Learned estimates of DFT results for possibly hypothetical materials (not calculations).

GaAs covered by a-Si₀.₇Sr₀.₃O₁.₇
functional: ML-r²SCAN with hybrid band edges, after melting in r²SCAN
remark: this method failed a lab check
electron barrier: 2.91 eV